Output of a DFT surrogate for known or invented materials:

We ran ML-HSE06 hybrid DFT on the (1 0 0) Zn3(GaO3)2 surface in P-1 (from the bulk band edges) and found that its valence band maximum below the vacuum level is 7.46 eV. We ran ML-r2SCAN+U on the (100) surface of BMoO4 in Cmmm (from the bulk band edges) and found that its valence band maximum below the vacuum level is 7.24 eV. We ran ML-r2SCAN meta-GGA on the (0 1 0) Na8Bi2PdO10 surface in C2/m (from the bulk band edges) and found that its valence band maximum below the vacuum level is 4.18 eV. We ran ML-HSE06 hybrid DFT on the (10-11) surface of EuMn2F6 in P-31m (from the bulk band edges) and found that its valence band maximum below the vacuum level is 5.34 eV. We ran ML-r2SCAN meta-GGA on the (1 1 0) Ca3HgF8 surface in Pm-3m (from the bulk band edges) and found that its valence band maximum below the vacuum level is 7.23 eV. We ran ML-r2SCAN+rVV10 on the (1 1 2) ordered Mg0.125Cd0.875Te2 surface in P-4m2 (from the bulk band edges) and found that its valence band maximum below the vacuum level is 5.34 eV. When the (141) surface of BaC2O2N2 in Pbcn (from the bulk band edges) is calculated with ML-HSE06 hybrid DFT, the valence band maximum below the vacuum level is 7.12 eV. We ran ML-r2SCAN meta-GGA on the (061) surface of YGaO3 in Cmmm (from the bulk band edges) and found that its valence band maximum below the vacuum level is 6.61 eV. We ran ML-r2SCAN+U on the (0 0 1) Ba3MnSb2O9 surface in C2/c (from the bulk band edges) and found that its valence band maximum below the vacuum level is 3.68 eV. We ran ML-r2SCAN meta-GGA on the (01-12) Al3C2N surface in R-3m (from the bulk band edges) and found that its valence band maximum below the vacuum level is 3.97 eV. We ran ML-HSE06 hybrid DFT on the (1 0 1) K10Te2W3O20 surface in Cc (from the bulk band edges) and found that its valence band maximum below the vacuum level is 5.54 eV. When the (10-10) alpha-potassium ditelluride surface (from the bulk band edges) is calculated with ML-r2SCAN+rVV10, the valence band maximum below the vacuum level is 3.68 eV.